In place of calculations or measurements, all entries below give a machine-learned model's estimate of what the named method would yield. Some random noise has been added.

The ML-estimated HSE06 functional places the E_bind (energy cost of separating the pair) for neutral pair from neutral constituents for zinc in an interstitial position paired with hafnium on the aluminum site in alpha-alumina at -0.67 eV.
The ML-estimated r²SCAN data give the relaxed work of separation (impurity left on the energetically preferred surface) for the In(101)/Hf-ended SrHfO3(101) stack with nitrogen at a coverage of 0.43 ML between the layers (remark: not checked against measurements) as about 1.1 J/m².
The binding energy (positive = bound) for neutral pair from neutral constituents that ML-estimated HSE06 assigns to a defect pair of a Sb substitutional and a Co substitutional in diamond cubic Si (Fd-3m) is 1.44 eV.
System: Se on Si's site next to interstitial Sc in diamond cubic Si (Fd-3m); functional: ML-estimated HSE06; binding energy (positive if they attract) (between neutral defects): 0.6 eV.
Within ML-estimated r2SCAN+rVV10, the relaxed adhesion energy (work per area to split the interface, minimized over which surface keeps the impurity) for Sb(0001) bonded to Pd2Si(11-21) with 3.8 atoms/nm² of oxygen in between (remark: this method has passed no lab check, and failed one on pairs that react) comes to 0.9 J/m².
[ML-estimated r²SCAN] The relaxed film-substrate work of separation for corundum-structured Al2O3(11-20) covered first with carbon at 2/3 monolayer coverage and then with Ta(110) (remark: not checked against measurements) is 1.71 J/m².
Density functional theory with ML-estimated HSE06 puts the E$_{b}$ for neutral pair from neutral constituents (positive means attraction) for Si on O's site next to interstitial Li in cubic Y2O3 (Ia-3) at 2.8 eV.
In ML-estimated HSE06, the stepwise interstitial binding energy associated with the Ni_i defect trapped by a complex of one vacancy and three Mg on adjoining lattice sites in diamond cubic Si (Fd-3m, cubic) (remark: all defects neutral) is 1.5 eV.
Entry for the RuAl(110)/YF3(111) interface after the addition of 11.8 carbon atoms per square nanometre (remark: not checked against measurements): ML-estimated r²SCAN work of separation after relaxation = 0.29 J/m².
Q: What is the ML-estimated HSE06 E_b (positive means attraction) for neutral defects for a nearest-neighbor Cl_{O}–Si_{Ti} pair in rutile (titania)? A: about 1.1 eV.
For a system consisting of Br on Se's site next to interstitial B in zinc-blende ZnSe (F-43m), the ML-estimated HSE06 E$_{bind}$ for neutral pair from neutral constituents (energy cost of separating the pair) is about 1.0 eV.
Property: binding energy (positive if they attract) (between neutral defects); system: interstitial Hf next to interstitial Zn in diamond-cubic Ge (Fd-3m); ML-estimated HSE06 value: 1.0 eV.
For the trap binding energy (last interstitial only, all species neutral, positive if trapped) of the Se3V cluster in germanium after capturing the copper interstitial, ML-estimated HSE06 yields 1.9 eV.
For magnesium occupying one Ge site placed at the TaSi2-on-Ge(110) interface (remark: an idealized interface), the bulk-to-interface segregation energy expected from ML-estimated r²SCAN is -1.3 eV.
What does ML-estimated r2SCAN+rVV10 give for the interfacial work of separation of a layer of Tl(0001) on a substrate of ZrC(001) with aluminum at 4.9 atoms per nm² sandwiched between them (remark: this method has passed no lab check, and failed one on pairs that react)? 1.5 J/m².
